Rough figures, taken from calculations and perturbed at random.

At the approximate HSE06 level, the energy of the highest saddle point for an impurity jump for the Al–vacancy pair moving on the Hf sublattice in monoclinic hafnium(IV) oxide (-5 charge state) (remark: The guest and the vacancy have formal charges of one sign, so they may repel, and be kept together only by the definition) is about 1.26 eV.
In the case of a bilayer with GeH on top of In2Se3-tet (remark: this method failed a lab check: barrier for holes), the valence band offset (In$_2$Se$_3$-tet relative to GeH) from approximate r2SCAN+rVV10 with HSE06 band edges is -0.6 eV.
Checked the approximate r2SCAN+rVV10 with HSE06 band edges valence band offset (Bi$_2$Te$_2$S relative to CdI$_2$) for a bilayer with CdI$_2$ on top of Bi$_2$Te$_2$S (remark: this method failed a lab check: barrier for holes) and got 0.92 eV.
The ΔE$_{seg}$ per defect for the Ru (10$\bar{1}$1) GB decorated with O on the contracted substitutional site, according to approximate r2SCAN, is -1.5 eV.
The approximate r2SCAN+rVV10 with HSE06 band edges functional places the valence band offset (BiOBr relative to GaTe) for a bilayer with GaTe on top of BiOBr (remark: this method failed a lab check: barrier for holes) at about -1.9 eV.
For reference, the approximate r2SCAN work of separation with slabs frozen at the interface geometry for Pt$_3$Hf on a-SiO$_2$ (remark: a learned potential made the glass) is about 0.71 J m-2.
With the approximate r2SCAN functional, the migration barrier height along [0 0 1] for H diffusing interstitially in polar orthorhombic hafnium(IV) oxide (+1 charge state) works out to about 0.7 eV.
The entry for a defect pair of a Sr substitutional on Hf and a Sr substitutional on Hf (Sr$_\text{Hf}$–Sr$_\text{Hf}$) in orthorhombic hafnium(IV) oxide (Pca2$_1$) records the approximate HSE06 metastable charge-state transition level (3−/4−) under the CBM as about 4.82 eV.
